Rough figures, taken from calculations and perturbed at random.

We consider the junction between LaGaO$_{3}$ and AgSbO$_{3}$, strained to AgSbO$_{3}$ (001) (remark: this method failed a lab check: barrier for electrons), for which the approximate dielectric-dependent hybrid with spin–orbit coupling electron barrier from the first layer into the second is about -4.16 eV.
Result for substitutional Zn on the Al or Ga site at the Al$_{0.5}$Ga$_{0.5}$As/GaAs(001) heterointerface (areal density 0.78 × 10¹⁴ cm⁻²), approximate r2SCAN meta-GGA level, segregation energy (from the interior of GaAs): -0.01 eV.
System: Mg on Al's site next to Si on Al's site in α-Al2O3 (R-3c) (remark: some electrons of Mg_Al–Si_Al(-4) may be the host's own); functional: approximate HSE06 hybrid DFT; metastable transition level below conduction band (-3/-4): about 0.4 eV.
The entry for the Vac$_{N}$-Vac$_{Si}$ complex in sinoite (Si$_{2}$N$_{2}$O) (remark: v_N–v_Si can rearrange into a lower defect) records the approximate HSE06 hybrid DFT transition level below conduction band (+1/0) as 5.6 eV.
Evaluating the metastable transition level below conduction band (+2/+1) for the N$_{O}$-H$_{i}$ complex in β-Ga$_{2}$O$_{3}$ with approximate HSE06 hybrid DFT gives about 2.9 eV.
In the case of Na as an interstitial at the interface of Si0.75Ge0.25 on Si(001) (1.69×10¹⁴ per cm²) (remark: the alloy is an ordered stand-in), the energy relative to the main interface site (as an interstitial, in the interface) from approximate r2SCAN meta-GGA is about 0.0 eV.
With approximate HSE06 hybrid DFT, the binding energy (positive if they attract) (v_Zr(-4) + H_i(+1) → v_Zr–H_i(-3)) for the Vac$_{Zr}$-H$_{i}$ complex in ZrSiO$_{4}$ (I4$_{1}$/amd, no. 141) (remark: v_Zr(-4) may not be converged) is about 2.9 eV.
For reference, the approximate PBE0 transition level above valence band (0/-2) for Sn on Hf's site next to Sn on Hf's site in monoclinic HfO2 (P21/c) is 5.4 eV.
